Surrogate-model predictions

Crystal & Theory & Remark & Work of separation [J/m²] \\
\hline
fluorite-type PrH₂(111)/orthorhombic Ca₃AsN(110) & surrogate r²SCAN+rVV10 & this method failed a lab check: work of separation & 0.82 \\
cubic V₃Sn(110)/hexagonal NbAu₂(101̄1) & surrogate r²SCAN+rVV10 & - & 4.35 \\
monoclinic Cu₂GeS₃(010)/cubic BaF₂(111) & surrogate r²SCAN+rVV10 & - & 0.57 \\
cubic NbC(100)/zinc-blende ZnTe(100) & surrogate r²SCAN+rVV10 & this method failed a lab check: work of separation & 0.91 \\
rhombohedral CdCl₂(0001)/monoclinic PbTi₃O₇(001) & surrogate r²SCAN+rVV10 & - & 0.36 \\
tetragonal FeNi(100)/rhombohedral RbDyO₂(0001) & surrogate r²SCAN+rVV10 & this method failed a lab check: work of separation & 0.41 \\
cubic RuAl(110)/monoclinic Nb₂Se(001) & surrogate r²SCAN+rVV10 & - & 2.14 \\
tetragonal Zr₉S₂(001)/orthorhombic Nb₂B₃(010) & surrogate r²SCAN+rVV10 & - & 4.06 \\
CsCl-type NdCd(100)/hexagonal LaCu₂(0001) & surrogate r²SCAN+rVV10 & - & 2.61 \\
tetragonal TiAlN₂(110) [rock salt (100)]/cubic PtAl(110) & surrogate r²SCAN+rVV10 & - & 1.94 \\
Pm-3m FeNi3(110) on Fm-3m Rb2PbCl6(110) & surrogate r²SCAN+rVV10 & this method failed a lab check: work of separation & 1.7 \\
P6422 TaSi2(0001) on P63/mmc Re(0001) & surrogate r²SCAN+rVV10 & - & 5.69 \\
Fm-3m Co2MnAl(111) on Fm-3m Rb2PtCl6(111) & surrogate r²SCAN+rVV10 & this method failed a lab check: work of separation & 1.36 \\
L12 ThRh₃(110)/monoclinic CoGe(110) & surrogate r²SCAN+rVV10 & - & 4.11 \\
antiperovskite Ti₃InN(100)/hexagonal ZrNi₃(101̄0) & surrogate r²SCAN+rVV10 & - & 3.99 \\
trigonal IrGe₄(101̄1)/monoclinic LuNbO₄(110) & surrogate r²SCAN+rVV10 & this method failed a lab check: work of separation & 0.94 \\